Surrogate-model predictions

According to ML-estimated HSE06, substitutional Mn on the Cd site adjacent to As on the Cd sublattice in zinc-blende CdTe (F-43m) (remark: shallow levels aren't counted) has a ε(0/-1) above the valence band maximum of 1.32 eV.

At the estimated HSE06 level, one Fe atom in place of a host Al atom as a nearest neighbour of a single Be atom replacing Al in wurtzite AlN (remark: shallow levels aren't counted) shows a ε(+1/0) referenced to the valence band edge of 0.27 eV.

At the ML-estimated HSE06 level, the Mg_B-Nb_B complex in BN (F-43m) (remark: shallow levels aren't counted) shows a transition level above valence band (+1/0) of 3.45 eV.

At the surrogate HSE06 level, substitutional O on the N sublattice next to P at a Ga site in wurtzite GaN (remark: shallow levels aren't counted) shows a +3/+1 thermodynamic level (from VBM) of 1.81 eV.

According to ML-predicted HSE06, La at a site normally held by Si in the first coordination shell of F occupying one O site in sinoite (Si2N2O) (remark: shallow levels aren't counted) has a +2/+1 thermodynamic level (from VBM) of 0.14 eV.

According to estimated HSE06, a nearest-neighbor pair of Mg in place of one Ga atom and C in place of one Ga atom in 3C-GaP (remark: shallow levels aren't counted) has a transition level above valence band (0/-1) of 1.91 eV.

At the estimated HSE06 level, interstitial K next to interstitial N in SiGe, ordered as zinc blende (the real alloy is random) (remark: shallow levels aren't counted) shows a transition level above valence band (+1/0) of 0.1 eV.

At the ML-predicted HSE06 level, the nearest-neighbour pair of substitutional Mn on the Y site and the Lu_Y substitutional defect in cubic Y2O3 (Ia-3) (remark: shallow levels aren't counted) shows a ε(0/-1) above the valence band maximum of 2.51 eV.

According to ML-estimated HSE06, the W_Hf-Cu_i complex in m-HfO2 (remark: shallow levels aren't counted) has a thermodynamic charge transition level (0/-1) from the valence band of 4.86 eV.

At the surrogate HSE06 level, the first-neighbour pair formed by Si on the In sublattice and Ta substituting for In in cubic InP (F-43m) (remark: shallow levels aren't counted) shows a position of the +3/+2 level above the VBM of 0.7 eV.

At the ML-estimated HSE06 level, the Cu interstitial paired with the Li_i defect at nearest-neighbour distance in silicon (remark: shallow levels aren't counted) shows a transition level for +1/0 relative to the VBM of 0.93 eV.

According to ML-HSE06, one Cu atom in place of a host Zr atom and the N interstitial on neighbouring sites in HfZrO4 (Pc) (an ordered alloy) (remark: shallow levels aren't counted) has a -3/-4 level relative to the VBM of 3.51 eV.

At the surrogate HSE06 level, a missing aluminum atom beside lithium replacing an aluminum atom in α-Al2O3 (remark: shallow levels aren't counted) shows a transition level above valence band (-2/-3) of 2.15 eV.

According to ML-predicted HSE06, a single Be atom replacing Ga and one F atom in place of a host As atom side by side in zinc-blende GaAs (remark: shallow levels aren't counted) has a transition level above valence band (+1/-1) of 0.99 eV.

According to estimated HSE06, Te on Ge's site next to interstitial Co in α-Ge (remark: shallow levels aren't counted) has a (+2/+1) level measured from the valence band maximum of 0.49 eV.

At the surrogate HSE06 level, the 1NN complex of the Mn-on-Ga substitution with the Ga interstitial in β-Ga2O3 (remark: shallow levels aren't counted) shows a thermodynamic +3/+2 level above the valence band of 1.23 eV.

According to estimated HSE06, Be on the C sublattice next to an extra Na atom between lattice sites in cubic diamond (C) (remark: shallow levels aren't counted) has a E(0/-1) − E_VBM of 1.44 eV.

At the ML-predicted HSE06 level, a phosphorus atom occupying an oxygen site beside molybdenum replacing a silicon atom in hafnon, HfSiO4 (remark: shallow levels aren't counted) shows a +7/+5 level relative to the VBM of 1.04 eV.

According to estimated HSE06, substitutional B on the C site paired with an extra F atom between lattice sites at nearest-neighbour distance in 4H-SiC (remark: shallow levels aren't counted) has a location of ε(+1/0) above the valence band edge of 0.87 eV.

At the ML-predicted HSE06 level, N on O's site next to interstitial F in wurtzite ZnO (remark: shallow levels aren't counted) shows a E(+2/+1) − E_VBM of 0.79 eV.

At the surrogate HSE06 level, O at an interstitial site next to Re at a site normally held by Ga in CuAu-type InGaAs2 (an ordered alloy) (remark: shallow levels aren't counted) shows a ε(+2/+1) above the valence band maximum of 0.12 eV.

According to estimated HSE06, C on O's site next to Mg on Sc's site in cubic Sc2O3 (Ia-3) (remark: shallow levels aren't counted) has a ε(0/-1) − E_V of 3.52 eV.

According to estimated HSE06, Al on As's site next to Ti on Al's site in cubic AlAs (remark: shallow levels aren't counted) has a ε(+1/0) referenced to the valence band edge of 0.58 eV.

At the estimated HSE06 level, the 1NN complex of substitutional K on the Sr site with P at a site normally held by Ti in antiferrodistortive SrTiO3 (remark: shallow levels aren't counted) shows a position of the 0/-2 level above the VBM of 3.34 eV.

At the ML-HSE06 level, one O atom in place of a host La atom directly beside one Cr atom in an interstitial position in rhombohedral LaAlO3 (remark: shallow levels aren't counted) shows a E(-2/-3) − E_VBM of 4.12 eV.

According to ML-HSE06, a manganese atom occupying a silicon site next to a missing silicon atom in zircon-type ZrSiO4 (remark: shallow levels aren't counted) has a transition level above valence band (+2/+1) of 0.77 eV.

According to ML-predicted HSE06, tellurium substituting for oxygen next to yttrium on the lanthanum site in hexagonal La2O3 (P-3m1) (remark: shallow levels aren't counted) has an energy of the +4/+2 transition above the valence band top of 1.19 eV.

According to ML-estimated HSE06, Ga substituting for Si and an extra H atom between lattice sites on neighbouring sites in low quartz (SiO2) (remark: shallow levels aren't counted) has a transition level above valence band (0/-2) of 6.44 eV.

According to ML-estimated HSE06, Si substituting for Zn paired with Sn occupying one Zn site at nearest-neighbour distance in zinc-blende ZnS (remark: shallow levels aren't counted) has a transition level above valence band (+2/0) of 2.33 eV.

According to surrogate HSE06, barium replacing a zirconium atom paired with hafnium at a zirconium site in monoclinic ZrO2 (P21/c) (remark: shallow levels aren't counted) has a +2/+1 level relative to the VBM of 0.28 eV.

At the ML-HSE06 level, the S_O substitutional defect as a nearest neighbour of C on the O sublattice in MgO (Fm-3m) (remark: shallow levels aren't counted) shows a transition level above valence band (+1/0) of 2.56 eV.

At the estimated HSE06 level, Ge on the Zn sublattice as a nearest neighbour of Sc on the Zn sublattice in InGaZnO4 (P2/m) (an ordered alloy) (remark: shallow levels aren't counted) shows a location of ε(+3/+1) above the valence band edge of 2.98 eV.